1. Ca12Cu6Ag4Au11 (space group P31m): ML-DFT (r2SCAN) modulus of elasticity in shear 22.5 GPa
2. CsScC₂O₆ (space group R3̄): ML-DFT (r2SCAN) m_e* 1.44 m_e
3. Ba0.5Pb0.5TiO3/Sr0.5Pb0.5Sn0.5Ge0.5O3 on K0.5Ag0.5TaO3(001): an ML model of a dielectric-dependent hybrid with spin–orbit coupling (remark: this method failed a lab check) VBM of Ba₀.₅Pb₀.₅TiO₃ relative to Sr₀.₅Pb₀.₅Sn₀.₅Ge₀.₅O₃ 0.32 eV
4. Ba4Nb2O9 (space group P63/m), at 300 K: ML-DFT (r2SCAN) isotopically pure lattice thermal conductivity 1.18 W/mK
5. NaHSeO4·H2O (space group Cc): ML-hybrid DFT (HSE06) electronic contribution to the dielectric constant 2.34
6. ordered Mg₀.₂₅Cd₀.₇₅Te (space group P4̄3m), Al_Mg defect: an ML model of the study of a defect (r2SCAN+rVV10, against HSE06's band edges, with one trapped carrier's self-interaction removed) (remark: further charges may be stable) ΔH_f of the defect at E_F = E_VBM + E_g/2 in its most favorable growth limit -0.15 eV
7. CdLu₆Ge₂S₁₄ (space group Cm): ML-DFT (r2SCAN) estimated bandgap 2.13 eV
8. ordered Cs₀.₅Li₁.₅TiF₆ (space group P312): ML-hybrid DFT (HSE06) estimated bandgap 6.98 eV
9. Al₄Rh₂Zr₅ (space group Pbam), v_Al⁰ defect, Al-rich growth conditions: ML-DFT (r2SCAN) E_form 2.78 eV
10. BeNi₃O₄ (space group Pmn2₁), (210) facet: ML-DFT (r2SCAN) γ_surf 1.21 J/m2
11. Ir₃TaLi (space group R3̄m): ML-DFT (r2SCAN) plasma energy ħω_p 4.17 eV
12. Co(0001) on MoC(10−10) (tungsten carbide structure): ML-r2SCAN+rVV10 (remark: this method failed a lab check) ideal work of separation 4.81 J/m2